| formula | space group | method | predicted hydrostatic deformation potential of the gap (dE_g/dlnV) [eV] |
|---|---|---|---|
| Rb2Al2O3Cl2 | C2/m | ML-DFT (r2SCAN) | -3.73 |
| V3BiBP3W3O24 | P1 | ML-r2SCAN+U | 0.52 |
| LiGaO(SO4) | C2/c | ML-DFT (r2SCAN) | -6.73 |
| MnNbV4Zn2Pb2O15 | I4/mmm | ML-r2SCAN+U | 2.19 |
| C12H20CuN12Li2O18 | P21 | ML-r2SCAN+rVV10 | 0.05 |
| Cu2(OH)3F | P21/m | ML-r2SCAN+rVV10 | 0.58 |
| H3PO4 | R3 | ML-DFT (r2SCAN) | -2.35 |
| MgAs4 | P21/c | ML-DFT (r2SCAN) | 2.22 |